Within ML-r2SCAN, Sc₂S₃ in P6₃/m, #176 is found to have a mean lattice thermal conductivity with one isotope of each element at 300 K by the Boltzmann equation in r2SCAN of 4 W/(m K). Within ML-r2SCAN, SrCdGe₂O₆ in C2/c, #15 is found to have a mean lattice thermal conductivity with one isotope of each element at 300 K by the Boltzmann equation in r2SCAN of 4 W/(m K). Within ML-r2SCAN, Ca₂CdO₃ in Cmc2₁, #36 (temperature: 300) is found to have a mean lattice thermal conductivity with one isotope of each element at 300 K by the Boltzmann equation in r2SCAN of 11 W/(m K). Y₂CdSe₄ in I-42m, #121 (temperature: 300) was studied in ML-r2SCAN, where its mean lattice thermal conductivity with one isotope of each element at 300 K by the Boltzmann equation in r2SCAN equals 1.9 W/(m K). K4FeTe3 in P21/m was studied in ML-r2SCAN, where its mean lattice thermal conductivity with one isotope of each element at 300 K by the Boltzmann equation in r2SCAN equals 0.6 W/(m K). Within ML-r2SCAN, BeSi₇B₅₅As₇ in P1, #1 is found to have a mean lattice thermal conductivity with one isotope of each element at 300 K by the Boltzmann equation in r2SCAN of 67 W/(m K). Within ML-r2SCAN, CaBeS₃ in P1, #1 is found to have a mean lattice thermal conductivity with one isotope of each element at 300 K by the Boltzmann equation in r2SCAN of 1.9 W/(m K). Within ML-r2SCAN, CuAlGeS4 in I-4 (at 300 K) is found to have an isotopically pure lattice thermal conductivity of 10 W/(m K). Within ML-r2SCAN+U, MgMn₃Cr₈O₁₆ in P-4m2, #115 (300 K) is found to have an isotopically pure lattice thermal conductivity of 29 W/(m K). Within ML-r2SCAN, Rb4Li3AcWO8 in Cmc21 (at 300 K) is found to have an isotopically pure lattice thermal conductivity of 1.0 W/(m K). Within ML-r2SCAN+rVV10, CdIn2Se4 in Fd-3m is found to have a mean lattice thermal conductivity with one isotope of each element at 300 K by the Boltzmann equation in r2SCAN of 3.1 W/(m K). BeNiSi₂O₆ in C2/c, #15 (300 K) was studied in ML-r2SCAN+U, where its isotopically pure lattice thermal conductivity equals 17 W/(m K). Within ML-r2SCAN, Rb₂BaH₄ in I-42d, #122 (temperature: 300) is found to have a mean lattice thermal conductivity with one isotope of each element at 300 K by the Boltzmann equation in r2SCAN of 1.8 W/(m K). Within ML-r2SCAN+D4, In₈W₇Se₂₂ in P-6, #174 (temperature: 300) is found to have a mean lattice thermal conductivity with one isotope of each element at 300 K by the Boltzmann equation in r2SCAN of 5 W/(m K). Within ML-r2SCAN, Na₂VO₂(PO₄) in Pna2₁, #33 (300 K) is found to have an isotopically pure lattice thermal conductivity of 1.3 W/(m K). MgMn₂TeO₈ in Cmmm, #65 (300 K) was studied in ML-r2SCAN+U, where its isotopically pure lattice thermal conductivity equals 23 W/(m K).